Mg2Si0.85Ge0.15 has an ML-estimated elastic constant c44 of approximately 54 GPa.